At the ML model of a dielectric-dependent hybrid+SOC level, the BiScO3/PbZr0.75Sn0.25O3 heterojunction on AgTaO3(001) (remark: this method failed a lab check) shows a valence-band edge of BiScO3 above that of PbZr0.75Sn0.25O3 of 0.10 eV.
At the ML model of a dielectric-dependent hybrid+SOC level, the SrSn0.25Ti0.75O3/PbSnO3 heterojunction on BiIn0.75Lu0.25O3(001) (remark: this method failed a lab check) shows a valence-band edge of SrSn0.25Ti0.75O3 above that of PbSnO3 of -0.33 eV.
According to an ML model of a dielectric-dependent hybrid+SOC, the β-Sc1.5In0.25Ga0.25O3/β-Al0.5Ga1.5O3 heterojunction on β-Al1.25Ga0.75O3(010) (remark: this method failed a lab check) has a valence-band edge of β-Sc1.5In0.25Ga0.25O3 above that of β-Al0.5Ga1.5O3 of 0.09 eV.
According to an ML model of a dielectric-dependent hybrid+SOC, the BiAl0.25Sc0.75O3/PbTiO3 heterojunction on LaInO3(001) (remark: this method failed a lab check) has a valence-band edge of BiAl0.25Sc0.75O3 above that of PbTiO3 of -0.32 eV.
At the ML model of a dielectric-dependent hybrid+SOC level, the YScO3/KTa0.75Nb0.25O3 heterojunction on KTaO3(001) (remark: this method failed a lab check) shows a valence-band edge of YScO3 above that of KTa0.75Nb0.25O3 of -0.03 eV.
At the ML model of a dielectric-dependent hybrid+SOC level, the β-Al0.75In0.25GaO3/β-Al1.5Ga0.5O3 heterojunction on β-Ga2O3(−201) (remark: this method failed a lab check) shows a valence-band edge of β-Al0.75In0.25GaO3 above that of β-Al1.5Ga0.5O3 of 0.42 eV.
According to an ML model of a dielectric-dependent hybrid+SOC, the SrSnO3/AgSbO3 heterojunction on BaZrO3(001) (remark: this method failed a lab check) has a valence-band edge of SrSnO3 above that of AgSbO3 of -1.02 eV.
According to an ML model of a dielectric-dependent hybrid+SOC, LaGa0.75Sc0.25O3/CaSnO3 on CaZrO3(001) (remark: this method failed a lab check) has a valence-band edge of LaGa0.75Sc0.25O3 above that of CaSnO3 of 0.76 eV.
According to an ML model of a dielectric-dependent hybrid+SOC, the La0.5Bi0.5Al0.5Sc0.5O3/Ba0.5Sr0.5Zr0.75Sn0.25O3 heterojunction on KNbO3(001) (remark: this method failed a lab check) has a valence-band edge of La0.5Bi0.5Al0.5Sc0.5O3 above that of Ba0.5Sr0.5Zr0.75Sn0.25O3 of 1.18 eV.
According to an ML model of a dielectric-dependent hybrid+SOC, the β-Al1.25In0.5Ga0.25O3/β-Al0.5In0.5GaO3 heterojunction on β-In0.5Ga1.5O3(−201) (remark: this method failed a lab check) has a valence-band edge of β-Al1.25In0.5Ga0.25O3 above that of β-Al0.5In0.5GaO3 of -0.32 eV.
At the ML model of a dielectric-dependent hybrid+SOC level, PbTiO3/Sr0.5Pb0.5SnO3 on PrScO3(001) (remark: this method failed a lab check) shows a valence-band edge of PbTiO3 above that of Sr0.5Pb0.5SnO3 of 0.62 eV.
According to an ML model of a dielectric-dependent hybrid+SOC, the AgTaO3/CaZrO3 heterojunction on SrTiO3(001) (remark: this method failed a lab check) has a valence-band edge of AgTaO3 above that of CaZrO3 of 1.03 eV.
According to an ML model of a dielectric-dependent hybrid+SOC, β-AlIn0.5Ga0.5O3/β-In0.5Ga1.5O3 on β-Ga2O3(001) (remark: this method failed a lab check) has a valence-band edge of β-AlIn0.5Ga0.5O3 above that of β-In0.5Ga1.5O3 of -0.13 eV.
According to an ML model of a dielectric-dependent hybrid+SOC, the YAlO3/BiAl0.5Sc0.5O3 heterojunction on SrTiO3(001) (remark: this method failed a lab check) has a valence-band edge of YAlO3 above that of BiAl0.5Sc0.5O3 of -1.02 eV.
At the ML model of a dielectric-dependent hybrid+SOC level, NaSbO3/Ba0.5Sr0.5TiO3 on LaScO3(001) (remark: this method failed a lab check) shows a valence-band edge of NaSbO3 above that of Ba0.5Sr0.5TiO3 of -0.76 eV.
According to an ML model of a dielectric-dependent hybrid+SOC, La0.5Bi0.5Al0.75Sc0.25O3/AgTaO3 on NdScO3(001) (remark: this method failed a lab check) has a valence-band edge of La0.5Bi0.5Al0.75Sc0.25O3 above that of AgTaO3 of -0.36 eV.